Sr₂Pd₃AuAs₄ in P4̄m2; ML-r2SCAN meta-GGA; formation energy -0.77 eV per atom
LaYRh₄In₂ in P6̄m2; ML-r2SCAN meta-GGA; predicted band gap 0.00 eV
Na₂UTeO₇ in Ama2; ML-r2SCAN meta-GGA; static dielectric constant 12.5
Ba11Sc8O18 in C2/m; ML-r2SCAN meta-GGA; formation energy -2.95 eV per atom
Hf₁₄Zr₂Ti₈Nb₃N₂₁ in P4̄3m; ML-r2SCAN meta-GGA; bulk modulus 249 GPa
amorphous zirconium strontium oxide (Zr₀.₅Sr₀.₅O₁.₅); ML-r²SCAN+rVV10 (remark: a learned potential made the glass); density 4.83 g/cm³
β-Al₀.₇₅In₀.₂₅GaO₃–β-Al₀.₅In₀.₅GaO₃ heterointerface grown on β-Ga₂O₃(010); an ML model of a dielectric-dependent hybrid + spin-orbit coupling (remark: this method failed a lab check); electron barrier from the first layer into the second -0.63 eV
La₄TeH₄S₂O(101) surface in P4₂/nnm; ML-r2SCAN meta-GGA; ionization energy 4.85 eV
AgNbO3/AgTa0.5Nb0.5O3 on K0.5Na0.5NbO3(001); an ML model of a dielectric-dependent hybrid + spin-orbit coupling (remark: this method failed a lab check); hole barrier from the first layer into the second 0.12 eV
amorphous Y₁₉.₂Sr₁₅.₆Si₉.₈O₃₇.₆N₁₇.₇; ML-HSE06 hybrid DFT (remark: a learned potential made the glass); predicted gap with tail states 3.26 eV
Fe (100)/single-layer ZrNCl; ML-r²SCAN+rVV10; unrelaxed work of separation 0.69 J/m²
SrSiAs3 in Pna21, (100) surface, from the bulk band edges; ML-r2SCAN meta-GGA; ionization energy 4.44 eV
amorphous SiO2/HfO2 with an oxide layer of 75% Mo and 25% Pb; ML-r2SCAN meta-GGA (remark: a learned potential made the glass; this method failed a lab check; the HfO2 is largely crystalline); threshold shift -0.473 V
Sr(111) on MoN(10−11) (δ-MoN structure); ML-r²SCAN+rVV10 (remark: this method failed a lab check); work of separation 2.14 J/m²
BiMn₂O₅(211) surface in Pbam; ML-r2SCAN meta-GGA; surface energy 0.93 J/m²
Ti2VTh5Co4Ge4 in P63/mmc; ML-r2SCAN meta-GGA; shear modulus 51 GPa
Pt₂₃B₆(111) surface in Fm3̄m; ML-r2SCAN meta-GGA; adsorption energy of H by r2SCAN -0.66 eV
PaHf₃Re₆Os₂ in P3m1; ML-r2SCAN meta-GGA; bulk modulus 273 GPa
MgCu2 on CdSe(0001); ML-r2SCAN meta-GGA; interface energy -0.27 J/m²
BaPd₂Au₃ in P6/mmm; ML-DFT (PBEsol); bulk modulus 115 GPa
Mg₃Pd₄ in I4/mmm; ML-r2SCAN meta-GGA; plasma frequency 6.04 eV
Ag₃Ru deposited on a-HfO₂; ML-r2SCAN meta-GGA (remark: a learned potential made the glass; this method failed a lab check); effective work function 4.12 eV
bismuth sulfide (Bi₂S₃) in Pnma, Liᵢ center; an ML model of the study of a defect (r²SCAN+rVV10, against HSE06's band edges) (remark: further charges may be stable); defect's formation energy in mid-gap, under the growth that favours it -0.10 eV
ordered Hf₀.₅Ti₀.₅Ga₃Ni₅ in P6̄2m; ML-r2SCAN meta-GGA; plasma frequency 3.11 eV